a cubic K2Se (110)/orthorhombic Ge2ON2 (110) stack was studied in ML-r2SCAN+rVV10 (remark: this method failed a lab check), where its work of separation per unit area equals 1.09 J/m2.